Rh3Se8 contact to silicon(111), with interfacial La / ML-r²SCAN with HSE06 band edges (remark: this method failed a lab check) / φBn: 0.27 eV
AuGa contact to gallium antimonide (110) / ML-r²SCAN with HSE06 band edges (remark: this method failed a lab check) / φBn: 0.48 eV
palladium monogermanide contact to germanium(111) / ML-r²SCAN with HSE06 band edges (remark: this method failed a lab check) / φBn: 0.67 eV
NbRh contact to silicon(110) / ML-r²SCAN with HSE06 band edges (remark: this method failed a lab check) / φBn: 0.54 eV
Ti2AlC contact to H-terminated diamond(100) / ML-r²SCAN with HSE06 band edges (remark: this method failed a lab check) / φBn: 4.91 eV
Nb3Sb contact to silicon(100) / ML-r²SCAN with HSE06 band edges (remark: this method failed a lab check) / φBn: 0.37 eV
IrSn2 contact to AlGaN2(0001) / ML-r²SCAN with HSE06 band edges (remark: this method failed a lab check) / φBn: 1.57 eV
Ni3Ge contact to aluminum phosphide (001) / ML-r²SCAN with HSE06 band edges (remark: this method failed a lab check) / φBn: 0.72 eV